{"compound": "monoclinic Be3AsP", "space_group": "C2/m, No. 12", "system": "(20-1) surface plane", "method": "ML-r2SCAN", "surface formation energy [J m-2]": 0.5}